Estimates, from a fitted model

Columns: ML-estimated band gap [eV]; ML-estimated characteristic Debye temperature [K]
Ga0.3In0.7P = 1.71 330
Cs0.92K0.08F = 9.59 170
antimony oxybromide (SbOBr) = 2.99 170
As3 K1 Zn4 = 0.93 230
Ba2 Cu3 In3 S8 = 2.18 260
Br6Cs2Se = 2.19 130
Li0.14Ag0.86GaSe2 (I-42d) = 1.88 200
Cl1 Cu6 N1 Se5 = 1.27 220
Bi3 I1 O8 = 2.39 260
Nb2 O9 Sr3 Zn1 = 3.83 400
Cl12 Cs4 Fe1 Sb1 = 2.25 140
Ca3 Cs2 Ga3 Ge3 H5 = 1.01 270
Ca3 Mo3 S21 Sm2 Sr6 = 1.72 270
Ag0.194Si0.006CdP2 = 1.32 280
ZnPbO3 = 2.13 310
BaNd0.98Ho0.02Sn2S6 = 1.38 260
Br2 La3 O5 P1 = 4.74 290
Li1 Nb1 Se4 Zn1 = 1.84 210
Co(CO)2 = 3.14 340
Ba3CO4 = 4.05 250
CoBi2I2O11 = 2.25 300
GeS1.8O0.2 = 3.33 250
In2 S2 Se5 Ti2 = 0.73 210
As1 I1 O1 = 2.54 160